Values estimated by a neural network for materials that may not exist:

Calculations on orthorhombic NdCrS3 (Pnma) with ML-r2SCAN shifted to the HSE06 gap yield a refractive index at 589 nm (along c) of 3.50.
With ML-r2SCAN+rVV10 shifted to the HSE06 gap, we obtain for rhombohedral BeAl4Sb4S (R3m) a refractive index at 589 nm (along c) of 3.45.
Calculations on monoclinic Cs2Ni3F8 (C2/m) with ML-r2SCAN+U shifted to the HSE06 gap yield a refractive index at 589 nm (along c) of 1.50.
With ML-r2SCAN+rVV10 shifted to the HSE06 gap, we obtain for tetragonal Rb3Ca2Br5Cl2 (I4/mmm) a refractive index at 589 nm (along c) of 1.69.
With ML-r2SCAN shifted to the HSE06 gap, we obtain for tetragonal La2Zn2SbAsO2 (P4mm) a refractive index at 589 nm (along c) of 3.32.
Calculations on trigonal Ag6ICl5 (P3m1) with ML-r2SCAN+rVV10 shifted to the HSE06 gap yield a refractive index at 589 nm (along c) of 2.12.
With ML-r2SCAN+rVV10 shifted to the HSE06 gap, we obtain for monoclinic Zn2BeCl6 (C2/c) a refractive index at 589 nm (along c) of 1.74.
With ML-r2SCAN+rVV10 shifted to the HSE06 gap, we obtain for trigonal NaBaLaF6 (P-31c) a refractive index at 589 nm (along c) of 1.44.
With ML-r2SCAN+rVV10 shifted to the HSE06 gap, we obtain for triclinic RbLiNp2TlS6 (P-1) a refractive index at 589 nm (along c) of 2.63.
Calculations on trigonal CsLiOsBr6 (P-31c) with ML-r2SCAN+rVV10 shifted to the HSE06 gap yield a refractive index at 589 nm (along c) of 1.96.
Calculations on Sc2TiO5 (Pmmn) with ML-r2SCAN shifted to the HSE06 gap yield a refractive index at 589 nm (along c) of 2.07.
Calculations on rhombohedral RbRhF6 (R-3) with ML-r2SCAN shifted to the HSE06 gap yield a refractive index at 589 nm (along c) of 1.85.
Calculations on trigonal CsKNaAs (P-3m1) with ML-r2SCAN+rVV10 shifted to the HSE06 gap yield a refractive index at 589 nm (along c) of 3.17.
With ML-r2SCAN+U shifted to the HSE06 gap, we obtain for tetragonal Ba2MnTiO6 (P4/mmm) a refractive index at 589 nm (along c) of 2.78.
Calculations on orthorhombic AISe (AgInSe2) (Pna2_1) with ML-r2SCAN+rVV10 shifted to the HSE06 gap yield a refractive index at 589 nm (along c) of 2.92.
Calculations on hexagonal Tl6SrSe4 (P6_3mc) with ML-r2SCAN+rVV10 shifted to the HSE06 gap yield a refractive index at 589 nm (along c) of 3.98.